ML estimates.

Task: estimate the ML-r²SCAN result for Rh5InGe (P4/mmm, tetragonal).
Answer: width of the hyperbolic frequency range 0.000 eV